Within ML-r2SCAN, Sr8Ag3Pt2 [Cmmm] is found to have an interband contribution to ε_2 at 1.25 eV of 22.4.
Within ML-r2SCAN, Sc4Ru2PdIn [R-3m] is found to have an interband contribution to ε_2 at 1.25 eV of 22.5.
Within ML-r2SCAN, Al6Co3SiPt19 [No. 62] is found to have an interband contribution to ε_2 at 1.25 eV of 42.2.
Zn3Cu2Si [No. 123] was studied in ML-r2SCAN, where its interband contribution to ε_2 at 1.25 eV equals 37.9.
Within ML-r2SCAN, Sr2Mg3Ag4 [No. 164] is found to have an interband contribution to ε_2 at 1.25 eV of 21.7.
Zr8AlGe2Ru8 [No. 38] was studied in ML-r2SCAN, where its interband contribution to ε_2 at 1.25 eV equals 30.2.
Within ML-r2SCAN, V5In4HgAs9 [No. 7] is found to have an interband contribution to ε_2 at 1.25 eV of 19.8.
Within ML-r2SCAN, BaIrSn2 [No. 11] is found to have an interband contribution to ε_2 at 1.25 eV of 18.2.
Y2Rh3PtMn4 [No. 115] was studied in ML-r2SCAN, where its interband contribution to ε_2 at 1.25 eV equals 31.4.
Within ML-r2SCAN, Ag6CrSiO8 [No. 141] is found to have an interband contribution to ε_2 at 1.25 eV of 0.62.
Within ML-r2SCAN, Sr2HfZn7Ag2 [No. 38] is found to have an interband contribution to ε_2 at 1.25 eV of 32.8.
Mn3Si6Ni24P4 [No. 121] was studied in ML-r2SCAN, where its interband contribution to ε_2 at 1.25 eV equals 35.7.